Formula & Space group & System & Theory & Remark & Result \\
\hline
Dy$_{2}$MgS$_{4}$ & I-42d & - & ML-r2SCAN & - & static dielectric constant 23.5 \\
Nb & I4/mmm & isolated V solute atom & ML-r2SCAN & - & enthalpy of dissolution of the solute from its elemental form 0.28 eV \\
NaSbO$_{3}$/SrSnO$_{3}$ heterostructure, coherently strained to (001)-oriented GdScO$_{3}$ & - & - & an ML model of a dielectric-dependent hybrid with spin–orbit coupling & this method failed a lab check & hole barrier from NaSbO$_{3}$ into SrSnO$_{3}$ 0.00 eV \\
β-In$_{0.25}$Ga$_{1.75}$O$_{3}$/β-Al$_{1.25}$In$_{0.25}$Ga$_{0.5}$O$_{3}$ heterostructure, coherently strained to (−201)-oriented β-Al$_{1.25}$Ga$_{0.75}$O$_{3}$ & - & - & an ML model of a dielectric-dependent hybrid with spin–orbit coupling & this method failed a lab check & hole barrier from β-In$_{0.25}$Ga$_{1.75}$O$_{3}$ into β-Al$_{1.25}$In$_{0.25}$Ga$_{0.5}$O$_{3}$ 0.28 eV \\
C5H11GdO8 & P21/m & - & ML-r2SCAN+rVV10 & - & shear modulus G 13.7 GPa \\
BiO$_{6}$ScSr$_{2}$ & P2$_{1}$/c & - & ML-r2SCAN & - & m$_{e}$* 0.70 m_e \\
Hf$_{3}$In$_{3}$Mn$_{2}$ & P-62m & - & ML-r2SCAN & - & formation energy -0.19 eV/atom \\
CuGa$_{2}$/CdTe(110) contact & - & - & ML-r2SCAN with HSE06 band edges & this method failed a lab check & n-type SBH 0.26 eV \\